## amorphous FeSi (atomic ratio Fe:Si = 96:4, 2.289 g/cm3)
ML-r2SCAN+rVV10 results
remark: a learned potential made the glass
formation energy: 0.20 eV atom⁻¹

## amorphous GeAsSeS (atomic ratio Ge:As:Se:S = 29:27:22:22)
ML-r2SCAN+rVV10 results
remark: a learned potential made the glass
formation energy: -0.10 eV atom⁻¹

## amorphous Y51Te49 oxide
ML-r2SCAN+rVV10 results
remark: a learned potential made the glass
formation energy: -2.47 eV atom⁻¹

## amorphous Ti16As10Zr9Se65
ML-r2SCAN+rVV10 results
remark: a learned potential made the glass
formation energy: -0.84 eV atom⁻¹